compound	symmetry	case	theory	remark	result
tetragonal Mg<sub>5</sub>Pd<sub>4</sub>Ag (111)	P4/mmm	-	ML-DFT (r2SCAN)	-	H<sub>2</sub>O adsorption energy (r2SCAN) -0.71 eV
rhombohedral Be<sub>3</sub>Mn<sub>2</sub>O<sub>6</sub>	R-3c	-	ML-r2SCAN+U	-	conduction-band effective mass 3.7 m0
orthorhombic Mg<sub>2</sub>ZnO<sub>3</sub>	Cmc2<sub>1</sub>	C<sub>O</sub>	ML-hybrid DFT (HSE06)	further charges may be stable	(−/0) CTL above the VBM 3.28 eV
InAl3N4	Cm	N on In's site	ML-r2SCAN with HSE06 band edges	further charges may be stable	(0/+) CTL above the VBM 1.77 eV
tetragonal Li<sub>3</sub>NdOTeSe	P4/nmm	temperature: 300	ML-DFT (r2SCAN)	-	average LTC at 300 K excluding isotope scattering, from r2SCAN Boltzmann transport calculations 3.9 W m⁻¹ K⁻¹
GdZnFe12	P63/m	-	ML-DFT (r2SCAN)	-	modulus of elasticity in shear 57 GPa
rhombohedral La<sub>7</sub>TiNiPd<sub>9</sub>	R-3m	-	ML-DFT (r2SCAN)	-	electrical resistivity at 300 K 55 uOhm cm
tetragonal CeTh<sub>3</sub>S<sub>8</sub> (310)	I4/mmm	-	ML-DFT (r2SCAN)	-	ionisation energy 5.95 eV
1L PtTe<sub>2</sub> supported on Cd(10-10)	-	-	ML-r2SCAN+rVV10 with HSE06 band edges	this method failed a lab check	barrier height Φ<sub>Bn</sub> 0.66 eV
Na<sub>2</sub>MgSe<sub>2</sub>O<sub>6</sub>(H<sub>2</sub>O)<sub>2</sub> bilayer	-	-	ML-r2SCAN+rVV10	this method failed a lab check	energy per unit area required to separate the layers 0.363 J/m2
monoclinic La<sub>12</sub>Al<sub>2</sub>InPdPt<sub>2</sub>	C2/c	-	ML-DFT (r2SCAN)	-	K<sub>0</sub> 42.2 GPa
rhombohedral MgCd<sub>2</sub>PbSeS<sub>3</sub>	R-3m	-	ML-DFT (r2SCAN)	-	optical permittivity ε<sub>opt</sub> 8.3